Estimates, from a fitted model

# ML-estimated volume per atom V₀ [Å³]; ML-estimated Debye temperature θ_D [kelvin]; ML-estimated highest zone-centre phonon frequency [cm⁻¹]
FH₃O₃PRb: 13.4 261 2389
barium magnesium bismuth sulfide Ba₃MgBi₂S₉: 27 229 399
monoclinic tantalum iodide Ta₁₂I₂₉ [C2/m, no. 12]: 33 123 225
strontium samarium nickel sulfide SrSmNiS₃: 22 292 317
Al₂K₆P₆SrZr: 28 262 433
BEuF₁₀P: 14.4 258 1084
Cu3Si2O7: 10.7 497 988
CaCs₂Ga₄S₄Te₄: 31 175 389
Al6FeH4N2O2 [Pmc21]: 10.5 630 1520
strontium manganese tin oxide Sr₂MnSnO₆: 12.2 485 737
B₄Ca₅O₁₄W: 12.0 468 1412
intermetallic CeIn₄: 26 180 158
CdCl₂Ga₁₂H₈O₄S₂: 16.4 264 1906
Ca₃Ge₂MgO₈: 13.1 509 813
intermetallic Y₂Pd₇: 16.8 309 199
intermetallic LaSm₃Tl₃Pd₆: 21 186 176